Estimates from a network trained on simulations for possibly hypothetical materials

We ran ML-r2SCAN+rVV10 on P42/mnm IrO2(100) on P21/m MoTe2(001) and found that its ΔΦ (IrO2 relative to MoTe2) is 1.46 eV.

When the CuS(0001)/HoAs(100) interface is calculated with ML-r2SCAN+rVV10, the ΔΦ (CuS relative to HoAs) is -0.27 eV.

We ran ML-r2SCAN+rVV10 on P4/mmm TiAl(101) on P6/mmm ZrB2(10-11) and found that its ΔΦ (TiAl relative to ZrB2) is 0.26 eV.

We ran ML-r2SCAN+rVV10 on the VB(001)/PaIr3(100) interface and found that its ΔΦ (VB relative to PaIr3) is -1.19 eV.

When the Pt5Se4(001)/Hf(10-11) interface is calculated with ML-r2SCAN+rVV10, the ΔΦ (Pt5Se4 relative to Hf) is 1.35 eV.

When Fm-3m Pd(111) on I41/amd Mo2N(100) is calculated with ML-r2SCAN+rVV10, the ΔΦ (Pd relative to Mo2N) is 1.30 eV.

We ran ML-r2SCAN+rVV10 on the Cu3Sn(100)/YbSi2(11-21) interface and found that its ΔΦ (Cu3Sn relative to YbSi2) is 0.56 eV.

We ran ML-r2SCAN+rVV10 on Fm-3m ScSb(100) on P63/mmc Be(0001) and found that its ΔΦ (ScSb relative to Be) is -1.13 eV.

We ran ML-r2SCAN+rVV10 on the Ni3C(10-14)/ScSb(100) interface and found that its ΔΦ (Ni3C relative to ScSb) is 0.24 eV.

When the Cr(110)/Sb(0001) interface is calculated with ML-r2SCAN+rVV10, the ΔΦ (Cr relative to Sb) is 0.61 eV.

When the RuB2(001)/ScB2(10-11) interface is calculated with ML-r2SCAN+rVV10, the ΔΦ (RuB2 relative to ScB2) is -0.13 eV.

We ran ML-r2SCAN+rVV10 on the HfSi(210)/YZn(110) interface and found that its ΔΦ (HfSi relative to YZn) is 0.48 eV.